ML estimates for materials that may not exist (not simulated directly)

| formula | functional | remark | n-type Schottky barrier [eV] |
|---|---|---|---|
| single-layer hafnium disulfide in contact with magnesium(0001) | ML-r²SCAN+rVV10 with HSE06 band edges | this method failed a lab check | 0.26 |
| monolayer SnSe2 on Sb(01-12) | ML-r²SCAN+rVV10 with HSE06 band edges | this method failed a lab check | 0.13 |
| monolayer WSe2 on CuZn(110) | ML-r²SCAN+rVV10 with HSE06 band edges | this method failed a lab check | 0.66 |
| single-layer palladium disulfide in contact with nickel(111) | ML-r²SCAN+rVV10 with HSE06 band edges | this method failed a lab check | 0.78 |
| single-layer bismuth oxybromide in contact with niobium disulfide | ML-r²SCAN+rVV10 with HSE06 band edges | this method failed a lab check | 1.37 |
| single-layer tin diselenide in contact with iridium(111) | ML-r²SCAN+rVV10 with HSE06 band edges | this method failed a lab check | 0.11 |
| monolayer GaS on Ru(0001) | ML-r²SCAN+rVV10 with HSE06 band edges | this method failed a lab check | 0.82 |
| single-layer lead iodide in contact with lead(100) | ML-r²SCAN+rVV10 with HSE06 band edges | this method failed a lab check | -0.24 |
| single-layer hafnium diselenide in contact with thallium(10-10) | ML-r²SCAN+rVV10 with HSE06 band edges | this method failed a lab check | 0.18 |
| single-layer bismuth telluride in contact with ruthenium(0001) | ML-r²SCAN+rVV10 with HSE06 band edges | this method failed a lab check | -0.72 |
| single-layer α-In2Se3 (octahedral indium down) in contact with indium(101) | ML-r²SCAN+rVV10 with HSE06 band edges | this method failed a lab check | -0.55 |
| monolayer GaSe on TiTe2 | ML-r²SCAN+rVV10 with HSE06 band edges | this method failed a lab check | 1.58 |
| monolayer PdS2 on ZrSiSe | ML-r²SCAN+rVV10 with HSE06 band edges | this method failed a lab check | 0.92 |
| single-layer h-BN in contact with vanadium nitride (100) | ML-r²SCAN+rVV10 with HSE06 band edges | this method failed a lab check | 2.41 |
| single-layer antimony telluride in contact with nickel disilicide (111) | ML-r²SCAN+rVV10 with HSE06 band edges | this method failed a lab check | -0.16 |
| single-layer tin disulfide in contact with Ti2CCl2 | ML-r²SCAN+rVV10 with HSE06 band edges | this method failed a lab check | 0.25 |
| single-layer phosphorene in contact with tantalum disulfide | ML-r²SCAN+rVV10 with HSE06 band edges | this method failed a lab check | 1.36 |
| single-layer tungsten disulfide in contact with platinum ditelluride | ML-r²SCAN+rVV10 with HSE06 band edges | this method failed a lab check | 0.61 |
| monolayer WSSe (Se side down) on Mo(111) | ML-r²SCAN+rVV10 with HSE06 band edges | this method failed a lab check | 0.75 |
| single-layer tin disulfide in contact with vanadium nitride (100) | ML-r²SCAN+rVV10 with HSE06 band edges | this method failed a lab check | 0.14 |
| monolayer SnSe on HfTe2 | ML-r²SCAN+rVV10 with HSE06 band edges | this method failed a lab check | 1.44 |
| single-layer tungsten disulfide in contact with vanadium nitride (100) | ML-r²SCAN+rVV10 with HSE06 band edges | this method failed a lab check | 0.30 |
| single-layer bismuth selenide in contact with gallium(010) | ML-r²SCAN+rVV10 with HSE06 band edges | this method failed a lab check | -0.79 |
| single-layer tungsten disulfide in contact with antimony(01-12) | ML-r²SCAN+rVV10 with HSE06 band edges | this method failed a lab check | 0.52 |